# Values estimated by a neural network

When C₂₆H₂₄N₂O₄ [P1̄] is calculated with ML-r2SCAN+rVV10, the effective mass of electrons is 6 m₀.

When InMgRhTe₃ [C222] is calculated with ML-r2SCAN+rVV10, the estimated band-gap energy is 0.0 eV.

We ran ML-r2SCAN+rVV10 with HSE06 band edges on BaCl₂(001) (Pnma) deposited on InP(111)B (F4̄3m), fit 2 and found that its VBO (BaCl₂ relative to InP) is -2.8 eV.

We ran ML-r2SCAN with HSE06 band edges on the Li_Be defect in BeCN₂ [I4̄2d] (remark: further charges may be stable) and found that its acceptor ionization energy (0/-1) is 1.3 eV.

When Gd₂O₁₃Se₅ [I4̄m2] is calculated with ML-HSE06 hybrid DFT (remark: without LO-TO splitting), the top zone-centre optical mode is 924 1/cm.

We ran ML-r2SCAN meta-GGA on B₅InIr₃ [P321] and found that its mean linear CTE at 300 K is 6 ×10⁻⁶ K⁻¹.

We ran ML-r2SCAN meta-GGA on Nb₃O₁₀Ru [I4/mmm] and found that its shear modulus μ is 89 GPa.

When a-HfYON (32.5 at.% Hf, 3.6 at.% Y, 51.1 at.% O and 12.8 at.% N) is calculated with ML-r2SCAN with HSE06's shift (remark: a learned potential made the glass; this method failed a lab check), the estimated Tauc gap is 3.9 eV.

When C on As's site in CdGeAs2 [I-42d] (in the growth that favours it most) is calculated with ML-r2SCAN with HSE06 band edges (remark: further charges may be stable), the E_form (E_F at midgap) is 2.5 eV.

When Mg₂Nb₃Sr₅Ta₃Ti₃ [P2/m] is calculated with ML-r2SCAN meta-GGA, the plasma frequency is 2.3 eV.

We ran ML-r2SCAN meta-GGA on O₆RuSr₄ [R3̄c] and found that its E_f is -2.6 eV/atom.

We ran ML-RPBE on the (0001) surface of Zn3Ir [P63/mmc] and found that its adsorption energy of atomic nitrogen at the GGA-RPBE level is 1.2 eV.